TbPt2N2 has a room-temperature ML-estimated CTE of 5.6 10⁻⁶/K.